Learned estimates of DFT results for known or invented materials (not calculations):

When the point defect V_Al× in ZrAl₃ (space group Pm3̄m, #221) (Al-rich) is calculated with ML-r2SCAN meta-GGA, the defect formation enthalpy ΔHf is 0.93 eV.
We ran ML-r2SCAN meta-GGA on the point defect V_O× in Hf₂Zr₂BeZnO₁₀ (space group P6₃, #173) (O-rich) and found that its defect formation enthalpy ΔHf is 5.55 eV.
We ran ML-r²SCAN+rVV10 on the point defect V_Al× in Al₂SeS₂ (space group I4₁md, #109) (Al-rich) and found that its defect formation enthalpy ΔHf is 5.07 eV.
When the point defect V_O× in U₂O(PO₄)₂ (space group Cmce, #64) (O-rich) is calculated with ML-r2SCAN meta-GGA, the defect formation enthalpy ΔHf is 4.97 eV.